Predictions of a model fitted to DFT for real and hypothetical materials (not first-principles results):

ML-r²SCAN gives Ca2Zn4Sb3Si (P4/m, #83) an ε″(633 nm) of 16.
ML-r²SCAN predicts that Nb2Rh2Co (P4/mbm, #127) has an ε″(633 nm) of 30.
ML-r2SCAN+rVV10 gives BaAgHgN2 (I-4m2, #119) an ε″(633 nm) of 4.
ML-r²SCAN predicts that La6Y3Al4Ga8 (Immm, #71) has an ε″(633 nm) of 21.
ML-r²SCAN predicts that La2NiAl2 (C2/c, #15) has an ε″(633 nm) of 23.
ML-r²SCAN predicts that LaNiCu (P-6m2, #187) has an ε″(633 nm) of 23.
ML-r²SCAN gives Ni2InSn2 (Pmmn) an ε″(633 nm) of 24.
ML-r²SCAN predicts that HfFePdSn (P4/mbm) has an ε″(633 nm) of 18.
ML-r²SCAN predicts that SrCaRh2N2 (P-4m2, #115) has an ε″(633 nm) of 5.
ML-r²SCAN predicts that Hf3Th2Mg3Al3Cu10 (F-43m) has an ε″(633 nm) of 23.
ML-r²SCAN gives Sr8ZnIn3Sn16Au12 (C2/m, #12) an ε″(633 nm) of 20.
ML-r²SCAN gives Sc6TiAs2S3 (C2/m, #12) an ε″(633 nm) of 11.
ML-r²SCAN predicts that PdPt4Au2 (Cmmm) has an ε″(633 nm) of 19.
ML-r²SCAN gives MnZn4Mg (F-43m, #216) an ε″(633 nm) of 30.
ML-r²SCAN gives SrMgZn (P63/mmc, #194) an ε″(633 nm) of 9.
ML-r²SCAN gives SrGe11Ga (C2/m) an ε″(633 nm) of 14.
ML-r²SCAN gives Zr4Rh3Ga (Pmmm, #47) an ε″(633 nm) of 17.
ML-r²SCAN gives ScZr4Zn (P4/mmm, #123) an ε″(633 nm) of 20.
ML-r²SCAN predicts that Ta2Nb4C5 (I41/amd, #141) has an ε″(633 nm) of 23.
ML-r²SCAN predicts that Ti2NiB3 (R-3m) has an ε″(633 nm) of 19.
ML-r²SCAN predicts that CaCoZr3 (I4mm, #107) has an ε″(633 nm) of 21.
ML-r²SCAN gives ZrMg3Cu12 (P4/mmm) an ε″(633 nm) of 16.
ML-r²SCAN predicts that ZrRhCu4 (F-43m, #216) has an ε″(633 nm) of 24.
ML-r²SCAN gives Mn2FeSn (F-43m, #216) an ε″(633 nm) of 18.